Task: estimate the ML-DFT (r2SCAN) result for the (010) face of Co4Mo3P8 (#72).
Answer: γ_surf 1.50 J/m^2

Task: estimate the ML-r²SCAN with HSE06's shift result for amorphous phosphorus oxynitride (PO1.818N0.455) (remark: a learned potential made the glass; this method failed a lab check).
Answer: predicted Tauc optical gap 6.13 eV

Q: What does ML-r²SCAN+rVV10 give for I-42d MgGeP2 (100)/R-3m SrSn2As2 (0001) (remark: this method failed a lab check)?
A: The W_sep is 0.63 J/m^2.

Task: estimate the ML-r²SCAN+rVV10 with HSE06 band edges result for P63mc BeO(11-20) on P-3m1 Ba5Nb4O15(0001).
Answer: valence band discontinuity ΔE_v (positive if higher in BeO) -0.65 eV

Task: estimate the ML-r²SCAN+rVV10 result for Pd(001) on MoO2(−101) (tugarinovite structure) (remark: this method failed a lab check).
Answer: W_sep 1.51 J/m^2

Q: What does ML-DFT (r2SCAN) give for Ti2Pt8Si (#71)?
A: The bulk modulus B_0 is 241 GPa.

Q: What does ML-r²SCAN+rVV10 give for C10Rb12CdN10O12 (#8)?
A: The electron effective mass m* is 1.12 m₀.

Task: estimate the ML-hybrid DFT (HSE06) result for AlGeSe3 (#53).
Answer: high-frequency dielectric constant ε_∞ 6.67

Q: What does ML-r²SCAN+U give for HfTiF6 (#225) (remark: without LO-TO splitting)?
A: The highest phonon wavenumber at q = 0 (without LO–TO splitting) is 639 cm⁻¹.

Q: What does ML-r²SCAN+rVV10 give for bilayer FeOBr (remark: this method failed a lab check)?
A: The work of separation W_sep is 0.232 J/m^2.

Q: What does ML-r²SCAN+D3 give for amorphous Ge25As3S72 (remark: a learned potential made the glass)?
A: The predicted gap without tail states is 2.44 eV.

Q: What does ML-DFT (r2SCAN) give for the Ca–Nb antisite pair in CaY3Sc9Nb3 (#191) (charge: 0)?
A: The E_f (close antisite pair) is 1.07 eV.

Q: What does ML-DFT (PBEsol) give for V4Mo12N21 (#8)?
A: The modulus of elasticity in shear is 202 GPa.

Q: What does ML-r²SCAN+rVV10 give for the TiOBr bilayer (remark: this method failed a lab check)?
A: The work of separation W_sep is 0.232 J/m^2.

Q: What does ML-r²SCAN+U+rVV10 give for K2Ru(C2O4)2·6H2O (#14)?
A: The predicted energy gap is 2.28 eV.

Q: What does ML-r²SCAN+rVV10 with HSE06 band edges give for a film of Cmcm FeAl6 (001) on Fm-3m SrTe (100) (remark: this method failed a lab check)?
A: The electron barrier height is 0.69 eV.

Q: What does ML-r²SCAN+rVV10 give for amorphous aluminum scandium hafnium oxynitride (Al0.57Sc0.23Hf0.2O0.64N0.64) (remark: a learned potential made the glass)?
A: The density ρ is 4.93 g/cm^3.

Q: What does ML-DFT (r2SCAN) give for Au2Bi/InAlP2 (001)?
A: The interfacial energy σ is 0.42 J/m^2.

Q: What does ML-r²SCAN+rVV10 with HSE06 band edges give for a Cm InGa3N4 (010) [wurtzite (11-20)]/I-42d CuInSe2 (110) heterostructure?
A: The valence band discontinuity ΔE_v (positive if higher in InGa3N4) is -0.95 eV.

Q: What does ML-DFT (r2SCAN) give for Yb2Y2Bi2C (#139)?
A: The bulk modulus B_0 is 60 GPa.

Q: What does ML-DFT (r2SCAN) give for Tm2AlC (P63/mmc)?
A: The bulk modulus B_0 is 76 GPa.

Q: What does ML-r²SCAN+rVV10 give for amorphous Al0.46Ta0.37Hf0.17O1.96 (remark: a learned potential made the glass)?
A: The modulus of elasticity is 124 GPa.

Task: estimate the ML-DFT (r2SCAN) result for the (010) surface of La3InS6 (Cmc21) (from the bulk band edges).
Answer: ionization energy 6.63 eV

Q: What does ML-r²SCAN+rVV10 with HSE06 band edges give for ML WSSe (S side down) in contact with Ta (111) (remark: this method failed a lab check)?
A: The electron barrier height is 0.69 eV.